Estimates, from a fitted model

For each compound: ML-estimated θ_D [K]; ML-estimated thermal conductivity [W/(m K)]
Co-Fe-Cr-Ga compound Co0.84Fe1.16CrGa: 420 5.7
CuSr2SeO6: 370 2.45
orthorhombic lanthanum tantalum germanide LaTaGe4 (Cmmm): 300 12.4
H4PbC6BrPO2: 210 1.53
cesium antimonide CsSb2: 130 0.78
cubic K-Na compound K0.9Na0.1 (Im-3m): 96 58
Al1.1Co0.9: 600 43.9
Nb3As0.8In0.2: 340 5.8
Ca-Lu-Ni compound CaLu2Ni2: 210 25.8
CeSn2: 210 10.6
potassium vanadium molybdenum oxide K3VMoO7: 290 1.35
iron carbide Fe4C: 390 13.5
ScPd2Si: 300 12.0
LiGa3: 310 55
strontium gallium silicide Sr8Ga31.59Si14.41: 300 13.3
Zn-Ag compound Zn9Ag13: 220 126
copper manganese magnesium arsenide Cu1.45Mn0.116Mg0.464As0.97: 250 5.1
lithium cerium arsenide Li2CeAs2: 300 3.69
Mo4Ir2Te8: 180 2.50
SmTi2: 230 8.3
Sc-Al-Zn compound ScAl2Zn20: 370 37.7
Mn2.021Nb0.129Ir5B2: 300 10.1
Si3Mo4W: 540 16.0
Dy-Mn-Ga compound DyMn4Ga8: 360 10.7